Machine-learning estimates, not calculations

We ran ML-r2SCAN+rVV10 on a rhombohedral NiBr₂(0001)/orthorhombic Ag₂GeS₃(100) junction and found that its work of separation is 0.3 J/m².

When P6422 TaSi2(10-10) on P4/mmm TiAl(001) is calculated with ML-r2SCAN+rVV10, the work of separation is 4.6 J/m².